1. Cs15Na5Te8S2 (I4/m): ML-r2SCAN+rVV10 predicted direct gap Eg,dir with spin-orbit coupling included 2.18 eV
2. Ag3O4Sb7Se16TiV2 (#82): ML-HSE06 predicted direct gap Eg,dir with spin-orbit coupling included 1.30 eV
3. AcGeLaO7Si (#227): ML-HSE06 predicted direct gap Eg,dir with spin-orbit coupling included 4.83 eV
4. BrCsHI (#6): ML-r2SCAN+rVV10 predicted direct gap Eg,dir with spin-orbit coupling included 4.16 eV
5. rubidium strontium protactinium oxide Rb3Sr2PaO6 (#164): ML-HSE06 predicted direct gap Eg,dir with spin-orbit coupling included 4.77 eV
6. MoO6SeSi (#165): ML-HSE06 predicted direct gap Eg,dir with spin-orbit coupling included 2.14 eV
7. lanthanum hafnium selenide La2HfSe5 (#63): ML-HSE06 predicted direct gap Eg,dir with spin-orbit coupling included 1.76 eV
8. GeO4Pd (#13): ML-r2SCAN predicted direct gap Eg,dir with spin-orbit coupling included 1.12 eV
9. TcSbO2F8 (P21/c): ML-HSE06 predicted direct gap Eg,dir with spin-orbit coupling included 5.02 eV
10. Tl3ICl6 (Cmc21): ML-HSE06 predicted direct gap Eg,dir with spin-orbit coupling included 2.02 eV
11. cesium lead bromide CsPb2Br5 (#140): ML-r2SCAN+rVV10 predicted direct gap Eg,dir with spin-orbit coupling included 2.91 eV
12. LaRbSeTe (#160): ML-r2SCAN+rVV10 predicted direct gap Eg,dir with spin-orbit coupling included 2.34 eV
13. As3CaO13P3 (#11): ML-r2SCAN predicted direct gap Eg,dir with spin-orbit coupling included 3.16 eV
14. Ac2As4CaO12 (#119): ML-HSE06 predicted direct gap Eg,dir with spin-orbit coupling included 5.34 eV
15. Ag3O2SbSe2 (#5): ML-HSE06 predicted direct gap Eg,dir with spin-orbit coupling included 0.97 eV
16. RbZnRhF6 (R3m): ML-r2SCAN predicted direct gap Eg,dir with spin-orbit coupling included 2.28 eV
17. ClSeTl (#186): ML-r2SCAN+rVV10 predicted direct gap Eg,dir with spin-orbit coupling included 1.36 eV
18. As2F19Sb3Xe2 (#2): ML-r2SCAN+rVV10 predicted direct gap Eg,dir with spin-orbit coupling included 3.34 eV
19. potassium lithium niobium oxide KLi6NbO6 (#166): ML-HSE06 predicted direct gap Eg,dir with spin-orbit coupling included 5.68 eV
20. Na3BeH5 (I4/mcm): ML-HSE06 predicted direct gap Eg,dir with spin-orbit coupling included 5.38 eV
21. AcSI (R-3m): ML-HSE06 predicted direct gap Eg,dir with spin-orbit coupling included 3.95 eV
22. BiO8RbSW (#82): ML-r2SCAN predicted direct gap Eg,dir with spin-orbit coupling included 3.62 eV
23. InGeF5 (C2/m): ML-HSE06 predicted direct gap Eg,dir with spin-orbit coupling included 4.69 eV
24. thallium lead fluoride Tl3Pb2F7 (#107): ML-HSE06 predicted direct gap Eg,dir with spin-orbit coupling included 3.89 eV